Learned estimates of DFT results for known or invented materials (not calculations)

KCu3Se2 [C2/m], Ba on K's site, in the growth that favours it most by ML-r2SCAN with HSE06 band edges (remark: further charges may be stable) → midgap formation energy 0.98 eV
germanium disulphide (GeS2) [I4_1/acd], P substitutional on Ge (PGe), at the chemical potential limit most favorable to the defect by ML-r2SCAN+rVV10 with HSE06 band edges (remark: further charges may be stable) → midgap formation energy 0.58 eV
Be2CuInTe4 [I-42m], H at an interstitial site (H_i) by an ML model of the study of a defect (r2SCAN, against HSE06's band edges) (remark: further charges may be stable) → E_form (mid-gap Fermi level, growth conditions favoring the defect) 1.79 eV
Au2HgSe2SiTe2 [P-3], Se vacancy (VSe), at the chemical potential limit most favorable to the defect by ML-r2SCAN+rVV10 with HSE06 band edges (remark: further charges may be stable) → midgap formation energy 1.23 eV
Sr2Ca6As3PAt3Cl [Pmn21], As vacancy, in the growth that favours it most by ML-r2SCAN with HSE06 band edges (remark: further charges may be stable) → midgap formation energy 0.69 eV
SnPtS [P213], S vacancy, in the growth that favours it most by ML-r2SCAN with HSE06 band edges (remark: further charges may be stable) → midgap formation energy 1.77 eV
AlBe2CuS4 [Pc], Ni substitutional on Cu (NiCu) by an ML model of the study of a defect (r2SCAN, against HSE06's band edges) (remark: further charges may be stable) → E_form (mid-gap Fermi level, growth conditions favoring the defect) 0.42 eV
CuZn2AlSe4 [I-42m], interstitial La by an ML model of the study of a defect (r2SCAN, against HSE06's band edges) (remark: further charges may be stable) → E_form (mid-gap Fermi level, growth conditions favoring the defect) 4.59 eV